1. Zn0.5Cd0.5Se/ZnTe heterojunction grown on InP(110): ML-HSE06 + spin-orbit coupling (remark: this method failed a lab check) hole barrier from Zn0.5Cd0.5Se into ZnTe -1.03 eV
2. B0.56Ga0.44OxNy glass (N/(N+O) = 0.48): ML-DFT-r2SCAN (remark: a learned potential made the glass) static relative permittivity 8.1
3. Si0.56Sr0.44OxNy glass (N/(N+O) = 0.32): ML-DFT-HSE06 (remark: a learned potential made the glass) estimated Eg including tail states 3.93 eV
4. amorphous Ti49Zr30Al21 oxide: ML-r2SCAN+rVV10 (remark: a learned potential made the glass) E 135 GPa
5. Sr3LaZn4Ge8 in Cmcm: ML-DFT-r2SCAN estimated energy band gap 0.00 eV
6. Sb4O4(SO4)(OH)2 in Pca2_1, substitutional nitrogen impurity at the oxygen site: ML-DFT-HSE06 (remark: further charges may be stable) acceptor level (-1/0) above Ev 0.88 eV
7. lanthanum orthoniobate in I4_1/amd: ML-DFT-HSE06 static dielectric constant 11.4
8. LiV4O10 in P-1: ML-r2SCAN+U bulk modulus B 61 GPa
9. amorphous As29Ge7Ga6S58: ML-DFT-HSE06 (remark: a learned potential made the glass) estimated Eg (without band tails) 2.59 eV
10. bilayer NbTcTe4: ML-r2SCAN+rVV10 (remark: this method failed a lab check) separation energy per unit area 0.348 J/m^2
11. OsAsTe in P2_1/c: ML-DFT-r2SCAN bulk modulus B 148 GPa
12. a-La0.6Ga0.4O0.91N0.39–4H-SiC interface: ML-r2SCAN with hybrid band edges (remark: a learned potential made the glass; this method failed a lab check) CBO (La0.6Ga0.4O0.91N0.39 minus 4H-SiC) -0.16 eV